Machine-learning estimates, not calculations

With estimated r²SCAN+rVV10, we obtain for orthorhombic CaAg(010)/rhombohedral RbLuO2(10-14) (remark: this method failed a lab check: work of separation) a work of separation of 0.51 J/m2.
Calculations on face-centered cubic Pt(100)/hexagonal TaB2(0001) with estimated r²SCAN+rVV10 yield a work of separation of 6.71 J/m2.
Calculations on a film of Y(0001) on ZnWO4(010) with estimated r²SCAN+rVV10 (remark: this method failed a lab check: a work of adhesion's change between two substrates) yield a work of separation of 2.76 J/m2.
With estimated r²SCAN+rVV10, we obtain for orthorhombic PdS2(001)/hexagonal MoSe2(0001) a work of separation of 0.36 J/m2.
With estimated r²SCAN+rVV10, we obtain for a film of Ga(010) on OsB2(110) (remark: this method has passed no lab check, and failed one on pairs that react) a work of separation of 2.52 J/m2.
With estimated r²SCAN+rVV10, we obtain for cubic ScPd3(100)/tetragonal Ta2B(101) a work of separation of 4.21 J/m2.
Calculations on hexagonal Pd2Ge(11-21)/cubic LaPt2(111) with estimated r²SCAN+rVV10 yield a work of separation of 2.9 J/m2.
With estimated r²SCAN+rVV10, we obtain for tetragonal AcOCl(001)/tetragonal ZnF2(100) a work of separation of 0.91 J/m2.